Please note that all values here are machine-learned estimates of the indicated method's results, not actual calculations or measurements. Some random noise has been added.

Density functional theory with ML-DFT-HSE06 puts the complex binding energy (isolated defects minus complex) for neutral defects for H on C's site next to interstitial Nb in 3C-SiC (F-43m) at 4.48 eV.
What does ML-DFT-HSE06 give for the pair binding energy for neutral defects (> 0 is attractive) of the Bi–In complex (Bi_As–In_Al) in zinc blende AlAs (F-43m)? 0.4 eV.
The entry for the Na-N pair (NaGa–NAs) in zinc-blende gallium arsenide (F-43m) records the ML-DFT-HSE06 binding energy (positive if they attract) (between neutral defects) as about 1.6 eV.
For the binding energy (positive if they attract) (between neutral defects) of Cr on Ge's site next to interstitial B in rutile GeO2 (P42/mnm), ML-DFT-HSE06 yields 2.7 eV.
In the case of Bi on O's site next to interstitial Hf in hexagonal La2O3 (P-3m1), the pairing energy (neutral defects, positive means attraction) from ML-DFT-HSE06 is about 3.46 eV.
As for Y on Ga's site next to interstitial Pt in wurtzite GaN (P63mc), the pair binding energy (neutral pair from neutral constituents, energy cost of separating the pair) with ML-DFT-HSE06 comes out at 0.57 eV.
Checked the ML-DFT-HSE06 binding energy E_b (neutral pair from neutral constituents, isolated defects minus complex) for a pair made of a Mg vacancy defect and Pd at an interstitial site (Vac(Mg)–Pd(i)) in rock-salt MgO and got about 7.7 eV.
If you need the pairing energy (positive means attraction) for neutral defects for a defect pair of Bi at the Se position and a H interstitial (Bi_Se–H_i) in cubic ZnSe, ML-DFT-HSE06 gives 2.7 eV.
Q: What is the ML-DFT-HSE06 binding energy (positive if they attract) (between neutral defects) for a defect pair of a substitutional F impurity at the O site and a substitutional S impurity at the O site in monoclinic HfO₂ (P2₁/c)? A: -0.2 eV.
Modelling the (Agᵢ + B_La) complex in rhombohedral perovskite LaAlO₃ with ML-DFT-HSE06, one finds that the Eb (neutral pair from neutral constituents, energy released on pairing) is 4.8 eV.
[ML-DFT-HSE06] The E$_b$ (neutral pair from neutral constituents, positive if bound) for the ($\mathrm{O_{i}}$ + $\mathrm{Pt_{i}}$) complex in OZn is about 2.7 eV.
For bromine incorporated on the oxygen sublattice next to zinc at an interstitial site in bromellite (BeO), ML-DFT-HSE06 gives the binding energy E_b (neutral defects, positive = bound) as -1.2 eV.
With exchange and correlation described by ML-DFT-HSE06, the binding energy (cost of moving the two defects far apart, all species neutral) for one N atom adsorbed on the sheet with substitutional La on the W site as its nearest neighbour in ML WS$_{2}$ is 1.3 eV.
For the binding energy of the complex (> 0 is attractive) for neutral defects of a phosphorus-on-oxygen substitution paired with a carbon-on-germanium substitution in α-quartz germanium oxide, ML-DFT-HSE06 yields 1.79 eV.
Evaluating the E_bind for neutral pair from neutral constituents (positive = bound) for Fe on Si's site next to Zn on Si's site in 4H-SiC (P63mc) with ML-DFT-HSE06 gives 0.98 eV.
